compound  space group  case  method  remark  result
trigonal Ca2YLi2O4Cl (01-12) surface  P-3m1  -  ML-r²SCAN  -  γ_surf 0.7 J/m²
tetragonal Sr2EuH6  P4bm  -  ML-r²SCAN  -  formation enthalpy -0.7 eV/atom
monoclinic W3N2  C2/m  -  ML-r²SCAN  -  formation enthalpy -0.3 eV/atom
Rh2Si on GaP(001)  -  -  ML-r²SCAN  -  interface energy E_int 0.9 J/m²
monoclinic CsPd2Ga2 (0 0 1) surface  C2/m  -  ML-GGA-PBEsol  -  work function 1.5 eV
tetragonal Ga47AgSi16  I4/mmm  -  ML-r²SCAN  -  elastic shear modulus 24 GPa
CuF2  Fm-3m  (111) surface  ML-r²SCAN  -  γ_surf 0.4 J/m²
BeZnS2  R3m  -  ML-r2SCAN+rVV10  -  elastic shear modulus 47 GPa
Nd2(CN2)3  Ima2  -  ML-r²SCAN  4f levels left out  estimated energy band gap 3.1 eV
PbZrO3/SrZr0.75Hf0.25O3 on AgNbO3(001)  -  -  an ML model of a dielectric-dependent hybrid + SOC  this method failed a lab check  CBM of SrZr0.75Hf0.25O3 relative to PbZrO3 1.4 eV
tetragonal MgHgZn2Se4  I-42m  Li_Zn center, under the most favorable growth conditions for the defect  ML-r2SCAN+rVV10 with HSE06 band edges  further charges may be stable  formation energy with the Fermi level at midgap 0.2 eV
lanthanum monotelluride/aluminum nitride (0001) metal-semiconductor junction  -  -  ML-r2SCAN with HSE06 band edges  this method failed a lab check  electron Schottky barrier 0.9 eV
orthorhombic Pt2HfSi  Cmcm  -  ML-r²SCAN  -  estimated energy band gap 0.0 eV
arsenic(0001)/single-layer gallium(II) sulfide contact  -  -  ML-r2SCAN+rVV10 with HSE06 band edges  this method failed a lab check  electron Schottky barrier 0.8 eV
orthorhombic Pb5Hf2Ti3O15  Pmm2  -  ML-HSE06  -  estimated energy band gap 3.3 eV
monoclinic Ge2O3 (0 1 0) surface  P2_1/c  -  ML-r²SCAN  -  γ_surf 0.3 J/m²
OsRh on amorphous SiO2  -  -  ML-r²SCAN  a learned potential made the glass  rigid work of separation 0.6 J/m²
amorphous K37P31Y21Pb11 oxide  -  -  ML-r²SCAN  a learned potential made the glass  static relative permittivity 10
monoclinic ZnAu2SnS4  C2/m  temperature: 300  ML-r2SCAN+rVV10  -  average lattice thermal conductivity κL at 300 K without isotope scattering (Boltzmann transport equation, r2SCAN) 4 W m⁻¹ K⁻¹
monoclinic Mg2Sn2AsP3  C2  -  ML-r²SCAN  -  static dielectric constant 11
tetragonal ScMn2B2C  I4/mmm  -  ML-r²SCAN  -  formation enthalpy -0.5 eV/atom
amorphous Si0.62Ti0.38O1.53N0.313  -  -  ML-r²SCAN  a learned potential made the glass  estimated band gap (tail states included) 2.2 eV
monoclinic Li3(SH)S  P2_1/c  -  ML-HSE06  -  estimated energy band gap 4.2 eV
Cs3NaGa4Te6Se2  C2/c  Mg on Ga's site  ML-HSE06  further charges may be stable  trap level Et − Ev (0/-) 0.4 eV
tetragonal Sr2ScO3Br  P4/nmm  -  ML-HSE06  -  estimated energy band gap 5.5 eV
amorphous 57.5Al2O3–23.6SrO–18.9SiO2 (mol%)  -  -  ML-r²SCAN  a learned potential made the glass  estimated band gap (tail states included) 4.1 eV
amorphous Ga30As16Ge6Se48  -  -  ML-r2SCAN+rVV10  a learned potential made the glass  Young modulus 36 GPa
orthorhombic Dy2Nb3Si4  Pnma  -  ML-r²SCAN  -  electrical resistivity at 300 K 84 μΩ·cm
monoclinic Nb5TaN6 (0 1 0) surface  C2/m  -  ML-RPBE  -  H adsorption energy (RPBE) -0.4 eV
cubic CaF2  Fm-3m  H_i center  ML-r2SCAN with HSE06 band edges  further charges may be stable  trap level Et − Ev (+/0) 6.1 eV
tetragonal MgCo5Al4  P4/mmm  -  ML-r²SCAN  -  estimated energy band gap 0.0 eV
monoclinic MgMn4O8  Pc  -  ML-r2SCAN+U  -  mh 5 mₑ